Rough figures, taken from calculations and perturbed at random

Crystal, Symmetry, System, Theory, Remark, Result
β-gallium oxide, -, "interstitial germanium diffusion, net charge +4", approximate r2SCAN meta-GGA, "In r2SCAN a form with the displaced host atom further from the guest, or the host further rearranged, lies up to 0.1 eV below the lowest compact form", E_mig along [0 0 1] 0.87 eV
zircon-type ZrSiO₄, -, "carbon–vacancy pair moving on the oxygen sublattice, doubly negative", approximate HSE06 hybrid DFT, -, three-dimensional migration energy 3.94 eV
zinc-blende ZnTe, -, "interstitial indium diffusion, triply positive", approximate r2SCAN meta-GGA, "In r2SCAN a form with the displaced host atom further from the guest, or the host further rearranged, lies up to 0.9 eV below the lowest compact form", three-dimensional migration energy 0.63 eV
bixbyite yttrium oxide, -, "interstitial phosphorus diffusion, singly negative", approximate HSE06 hybrid DFT, -, three-dimensional migration energy 1.17 eV
zinc-blende ZnS, -, "interstitial chromium diffusion, singly positive, unpaired electrons: 5", approximate r2SCAN meta-GGA, -, three-dimensional migration energy 0.38 eV
diamond-cubic germanium, -, "interstitial sulfur diffusion, net charge 0", approximate HSE06 hybrid DFT, -, three-dimensional migration energy 1.19 eV
zinc-blende boron nitride, -, "arsenic–vacancy pair moving on the nitrogen sublattice, singly positive", approximate HSE06 hybrid DFT, -, three-dimensional migration energy 6.78 eV
SiO2, P3221, "Cr migration by the interstitial mechanism, α-quartz, charge +2, unpaired electrons: 4", approximate r2SCAN meta-GGA, -, E_mig along [0 0 1] 0.25 eV
bcc tungsten, -, nickel–vacancy pair moving on the tungsten sublattice, approximate r2SCAN meta-GGA, -, three-dimensional migration energy 2.2 eV
polar orthorhombic hafnium oxide, -, "interstitial silicon diffusion, net charge +4", approximate r2SCAN meta-GGA, -, E_mig along [0 0 1] 1.7 eV
SrTiO3, I4/mcm, "S migration by the interstitial mechanism, tetragonal, charge 0", approximate r2SCAN meta-GGA, -, three-dimensional migration energy 1.12 eV
rutile germanium dioxide, -, "interstitial gallium diffusion, triply positive", approximate r2SCAN meta-GGA, -, E_mig along [0 0 1] 0.69 eV
hexagonal lanthanum oxide, -, "interstitial palladium diffusion, doubly positive", approximate r2SCAN meta-GGA, -, (0 0 1) in-plane migration barrier 1.45 eV
tetragonal zirconia, -, "fluorine–vacancy pair moving on the oxygen sublattice, singly positive", approximate r2SCAN meta-GGA, At the highest saddle the closed shell isn't the lowest electronic state, (0 0 1) in-plane migration barrier 1.63 eV
InP, F-43m, "vanadium migration by the interstitial mechanism, zinc-blende, charge +3, unpaired electrons: 2", approximate HSE06 hybrid DFT, "The program warned of excitonic_instability at the lowest form or on the highest hop, so an electronic state may not be the lowest", three-dimensional migration energy 1 eV
rhombohedral yttrium oxyfluoride, -, "gallium–vacancy pair moving on the yttrium sublattice, triply negative", approximate HSE06 hybrid DFT, -, (0 0 1) in-plane migration barrier 2.88 eV
rhombohedral lithium tantalate, -, "interstitial tin diffusion, net charge +4", approximate r2SCAN meta-GGA, "In r2SCAN the search met a form with two or more host atoms on other elements' sites, 2.0 eV under the path's top", three-dimensional migration energy 4.13 eV
Si, Fd-3m, "Br migration by the interstitial mechanism, diamond-cubic, charge +1", approximate HSE06 hybrid DFT, "The program warned of excitonic_instability at the lowest form or on the highest hop, so an electronic state may not be the lowest; At the highest saddle the closed shell isn't the lowest electronic state; If the spin changes on the way, to 2 unpaired electrons, the barrier in r2SCAN in the smaller cell could be as low as 1.60 eV", three-dimensional migration energy 2.55 eV
ordered zinc-blende Si₀.₅Ge₀.₅, -, "interstitial oxygen diffusion, net charge 0", approximate r2SCAN meta-GGA, "The final single points moved r2SCAN's barrier by -0.16 eV, so it depends on the k-points, or on which electronic state a run finds", three-dimensional migration energy 1.76 eV
zinc-blende boron arsenide, -, "interstitial beryllium diffusion, doubly positive", approximate HSE06 hybrid DFT, -, three-dimensional migration energy 1.26 eV
WSe2, P63/mmc, "In migration by the interstitial mechanism, bulk 2H, charge +1", approximate r2SCAN meta-GGA, "r2SCAN's barrier changed by -0.24 eV from the smaller supercell to the larger, so it may not be converged in the cell's size", (0 0 1) in-plane migration barrier 1.37 eV
rutile tin dioxide, -, "chlorine–vacancy pair moving on the oxygen sublattice, triply positive", approximate r2SCAN meta-GGA, -, three-dimensional migration energy 1.42 eV
fluorite-type cobalt disilicide, -, tantalum–vacancy pair moving on the cobalt sublattice, approximate r2SCAN meta-GGA, -, three-dimensional migration energy 2.73 eV
bulk 2H-tungsten disulfide, -, "interstitial chlorine diffusion, singly positive", approximate r2SCAN meta-GGA, -, (0 0 1) in-plane migration barrier 0.53 eV
orthorhombic yttrium fluoride, -, "interstitial nitrogen diffusion, triply negative", approximate r2SCAN meta-GGA, "r2SCAN's barrier changed by +0.31 eV from the smaller supercell to the larger, so it may not be converged in the cell's size", E_mig along [0 0 1] 1.31 eV
orthorhombic disilicon dinitride oxide, -, "interstitial helium diffusion, net charge 0", approximate r2SCAN meta-GGA, -, E_mig along [0 0 1] 0.12 eV
wurtzite gallium nitride, -, "beryllium–vacancy pair moving on the gallium sublattice, net charge -4", approximate r2SCAN meta-GGA, "The guest and the vacancy have formal charges of one sign, so they may repel, and be kept together only by the definition", (0 0 1) in-plane migration barrier 1.69 eV
zinc-blende cadmium telluride, -, "nickel–vacancy pair moving on the cadmium sublattice, doubly negative, unpaired electrons: 2", approximate r2SCAN meta-GGA, -, three-dimensional migration energy 1.18 eV
ordered ferroelectric Hf₀.₅Zr₀.₅O₂, -, "interstitial copper diffusion, singly positive", approximate r2SCAN meta-GGA, -, E_mig along [1 0 0] 1 eV
corundum alumina, -, "indium–vacancy pair moving on the aluminum sublattice, triply negative", approximate HSE06 hybrid DFT, -, three-dimensional migration energy 2.76 eV